# Approximate values from a learned model for known or invented materials (not calculations)

crystal; space group; theory; volume [Å³/atom]
BaCa2Si2Pt3; No. 156; ML-r2SCAN meta-GGA; 23.3